Within ML-r2SCAN+rVV10 with HSE06 band edges, monolayer antimonene on NiSi2(111) (remark: this method failed a lab check) is found to have a Schottky barrier Φn of 0.9 eV. monolayer α-In2Se3 (octahedral In down) on Al(111) was studied in ML-r2SCAN+rVV10 with HSE06 band edges (remark: this method failed a lab check), where its Schottky barrier Φn equals -0.4 eV. monolayer PdSe2 on Cu3Au(111) was studied in ML-r2SCAN+rVV10 with HSE06 band edges (remark: this method failed a lab check), where its Schottky barrier Φn equals 0.9 eV. Ta₂Se/1L MoSSe (Se side down) was studied in ML-r2SCAN+rVV10 with HSE06 band edges (remark: this method failed a lab check), where its Schottky barrier Φn equals 0.4 eV. Within ML-r2SCAN+rVV10 with HSE06 band edges, HfTe₂/1L SnSe₂ (remark: this method failed a lab check) is found to have a Schottky barrier Φn of 0.2 eV. Within ML-r2SCAN+rVV10 with HSE06 band edges, monolayer Bi2Se3 on Sn(101) (remark: this method failed a lab check) is found to have a Schottky barrier Φn of -0.8 eV. HfTe₂/1L GeS was studied in ML-r2SCAN+rVV10 with HSE06 band edges (remark: this method failed a lab check), where its Schottky barrier Φn equals 1.7 eV. Ti(101̄1)/1L PdSe₂ was studied in ML-r2SCAN+rVV10 with HSE06 band edges (remark: this method failed a lab check), where its Schottky barrier Φn equals 1.2 eV.